Task: estimate the ML-r2SCAN result for RhAgSn in P4/nmm, tetragonal.
Answer: unscreened free-electron (Drude) plasma energy 3.98 eV

Q: What does ML-r2SCAN give for Pt7Ru2W2 in Imm2, orthorhombic?
A: The unscreened free-electron (Drude) plasma energy is 4.13 eV.

Task: estimate the ML-r2SCAN result for Sc3RhAl3Ge2 in Cmce, orthorhombic.
Answer: unscreened free-electron (Drude) plasma energy 2.72 eV

Task: estimate the ML-r2SCAN result for Nd2Ni4Ga3Hf in P-4m2, tetragonal.
Answer: unscreened free-electron (Drude) plasma energy 3.46 eV